# Machine-learning estimates for possibly hypothetical materials (not first-principles results)

1. Dy3Si2BIr3 in Cmmm: ML-DFT-r2SCAN interband contribution to ε2 at 1.25 eV 19.5
2. ZnIn4Ga3 in C2/m: ML-DFT-r2SCAN interband contribution to ε2 at 1.25 eV 58.1
3. CaFe3Cu4Pd4 in P-1, No. 2: ML-DFT-r2SCAN interband contribution to ε2 at 1.25 eV 30.1
4. CuV2S4 in F-43m: ML-DFT-r2SCAN interband contribution to ε2 at 1.25 eV 8.0